Output of a DFT surrogate for possibly hypothetical materials

* caesium sulphide (Cs2S) (space group P4_2/mnm): ML-r2SCAN magnetic moment 0.000 μ_B/atom
* Au3K7O19 (space group P6_3/m): ML-r²SCAN+rVV10 magnetic moment 0.001 μ_B/atom
* Cu2LaAlO5 (space group Cc): ML-r²SCAN+U magnetic moment 0.000 μ_B/atom
* In3SbAs2Pt3 (space group P4/nmm): ML-r2SCAN magnetic moment 0.000 μ_B/atom